Machine-learning estimates, not calculations

| formula | symmetry | case | method | remark | result |
|---|---|---|---|---|---|
| α-quartz SiO2 | - | Ca on Si's site next to F on O's site | ML-estimated HSE06 | shallow levels aren't counted | position of the 0/-1 level above the VBM 2.09 eV |
| zinc-blende InP | F-43m | Se_P substitutional defect as a nearest neighbour of substitutional K on the In site | ML-estimated HSE06 | - | binding energy (attraction positive) for K_In(0) + Se_P(+1) → K_In–Se_P(+1) 0.47 eV |
| β-Si3N4 | - | nearest-neighbour pair of Re on the Si sublattice and the Ca_Si substitutional defect | ML-estimated HSE06 | shallow levels aren't counted | transition level for +2/+1 relative to the VBM 0.38 eV |
| bixbyite In2O3 | Ia-3 | Be on In's site next to interstitial F | ML-predicted HSE06 | shallow levels aren't counted | position of the -1/-2 level above the VBM 1.95 eV |